Learned estimates of DFT results for real and hypothetical materials

[ML-r2SCAN] monoclinic Na8Au2Sn (C2/m): reflectance at 550 nm = 63 %
[ML-r2SCAN] tetragonal Ca3Mg2Zn (P4/mmm): reflectance at 550 nm = 60 %